These calculated values have been blurred a little, so none is exact

* theta-Al2O3 (C2/m), Mg on the Al site: approximate HSE06 transition level above valence band (0/-1) 0.31 eV
* 4H-SiC (P63mc), interstitial H atom and one H atom in an interstitial position side by side: approximate HSE06 +2/0 thermodynamic level (from VBM) 0.92 eV